(1 0 -1)-oriented Rb₃PTeSeS₂ surface (P2₁/c, monoclinic) by ML-DFT (r2SCAN) => surface energy γ 0.15 J/m²